Estimated by a model fitted to DFT

Pnnm NiSb2(010) on R-3m SrSn2As2(0001) by ML-predicted r2SCAN+rVV10 -> work of separation 0.56 J/m^2
ZrSiSe (001)/SrSn (010) by ML-predicted r2SCAN+rVV10 -> work of separation 0.83 J/m^2
P63mc CdBr2(0001) [4H polytype] on C2/c NdNbO4(22-1) by ML-predicted r2SCAN+rVV10 -> work of separation 0.39 J/m^2
hexagonal Co (10-10)/RbCaF3 (110) by ML-predicted r2SCAN+rVV10 (remark: this method failed a lab check: work of separation) -> work of separation 0.67 J/m^2
Co2Si (001)/Nb2C (100) by ML-predicted r2SCAN+rVV10 -> work of separation 4.65 J/m^2
Bi (0001)/Zr-terminated aluminium diboride-type ZrB2 (0001) by ML-predicted r2SCAN+rVV10 (remark: this method has passed no lab check, and failed one on pairs that react) -> work of separation 1.74 J/m^2
Pm-3n V3Ge(110) on R-3m RbLaO2(10-14) by ML-predicted r2SCAN+rVV10 (remark: this method failed a lab check: work of separation) -> work of separation 1.68 J/m^2
Pd2B (101)/ZrW2 (110) by ML-predicted r2SCAN+rVV10 -> work of separation 4.55 J/m^2